RT ML-estimated Debye characteristic temperature of Dy3Ag4Ge4: 281 K
RT ML-estimated forbidden gap of Cu3Sb0.58Sn0.42S4: 1.4 eV
RT ML-estimated forbidden gap of YbH2BrO2: 3.7 eV
RT ML-estimated forbidden gap of Lu0.9Tm0.1VO4 (I41/amd): 4.0 eV
RT ML-estimated compression modulus of NTa2Si2Ge4: 190 GPa
RT ML-estimated mean atomic volume of K2Ba3(As2O7)2: 16.2 Å³ per atom
RT ML-estimated compression modulus of Au2S3 (gold trisulfide): 54 GPa
RT ML-estimated hardness of Cd2Ge: 2.7 GPa